Estimates from a network trained on simulations for materials that may not exist (not calculations):

According to ML-r²SCAN with HSE06 band edges, WB on Si(110) (remark: this method failed a lab check) has an electron barrier of 0.51 eV.
According to ML-DFT-r2SCAN, the (110) VAgAl surface in P4/nmm has a work function of 4.48 eV.